1. triclinic C22H24O4S2 (space group P-1): ML-r2SCAN, quasi-harmonic to first order r²SCAN orientation-averaged coefficient of linear thermal expansion at 300 K 24 ×10⁻⁶ K⁻¹
2. trigonal VTi2C3 (space group P-3m1): ML-r2SCAN, quasi-harmonic to first order r²SCAN orientation-averaged coefficient of linear thermal expansion at 300 K 7 ×10⁻⁶ K⁻¹